At the ML-r²SCAN+rVV10 level, LaAgBi$_2$ [P4/nmm] shows an intensity reflection coefficient at 550 nm of 51.1 %.